Compound; Symmetry; Method; Remark; Result
WGe2/α-Ga2O3(0001); -; ML-r2SCAN with HSE06 band edges; this method failed a lab check; n-type barrier height 1.48 eV
amorphous SiO2/HfO2 gate stack with 50% Nb–50% Gd oxide dipole layer; -; ML-DFT (r2SCAN); "a learned potential made the glass; this method failed a lab check; the HfO2 is largely crystalline"; gate threshold voltage shift -0.207 V
I4/mmm Ba4As2O(001) on a R-3m Sr3P2O8(0001) substrate; -; ML-r2SCAN+rVV10; this method failed a lab check; work per unit area to separate the interface into two free surfaces 0.79 J m⁻²
Ca10Bi3Sb3; P-62m; ML-r2SCAN+rVV10; -; bulk modulus B 39.3 GPa